Formula & Symmetry & System & Theory & Remark & Result \\
\hline
Mn3AuZn2 & P4/mmm & - & ML-DFT (r2SCAN) & - & absorption cross section per unit volume of a small sphere in water from 400 to 700 nm 19.0 μm²/μm³ \\
Ac$_{2}$Cl$_{5}$ & R3, no. 146 & at 300 K & ML-r2SCAN+rVV10 & - & thermal diffusivity due to phonons 1.13 mm²/s \\
MgHg$_{2}$Se$_{3}$ & Imm2, no. 44 & lithium replacing magnesium & ML-r2SCAN+rVV10 with HSE06 band edges & further charges may be stable & charge-state transition level (0/-) under the CBM 0.96 eV \\
KV(PO$_{4}$)(OH) & Cc, no. 9 & - & ML-r2SCAN+U+rVV10 & - & Young's modulus (Y) 89 GPa \\
BeO & P3m1 & - & ML-DFT (r2SCAN) & - & vibrational free energy at 600 K 70 meV per atom \\
Mn(CH$_{3}$)$_{2}$Cl$_{2}$ & C2/m, no. 12 & - & ML-r2SCAN+U+rVV10 shifted to the HSE06 gap & - & direct optical absorption onset E$_{onset}$ at 10 μm⁻¹ 6.46 eV \\
BaCuAlSi$_{2}$ & I$\bar{4}$m2, no. 119 & - & ML-DFT (r2SCAN) & - & absorption cross section per unit volume of a small sphere in water from 700 to 1350 nm 5.07 μm²/μm³ \\
BaCu2Zn & R-3m & - & ML-DFT (r2SCAN) & - & absorption cross section per unit volume of a small sphere in water from 700 to 1350 nm 5.28 μm²/μm³ \\
Ba(110) on top of wurtzite-type AlN(10$\bar{1}$0) & - & - & ML-r2SCAN+rVV10 & this method failed a lab check & work of adhesion (limited to the metal's work of cohesion) 0.78 J/m² \\
K$_{2}$Zn$_{5}$Te$_{2}$As$_{2}$Se & P$\bar{1}$, no. 2 & - & ML-r2SCAN+rVV10 & - & phonon band centre 127 cm^-1 \\
ZrTiMn$_{2}$F$_{12}$ & C2/c, no. 15 & - & ML-r2SCAN+U shifted to the HSE06 gap & - & direct optical absorption onset E$_{onset}$ at 10 μm⁻¹ 3.94 eV \\
ScHfSbO$_{6}$ & P4$_{2}$nm, no. 102 & - & ML-DFT (r2SCAN) & - & maximum longitudinal piezoelectric strain coefficient 0.9 pC/N \\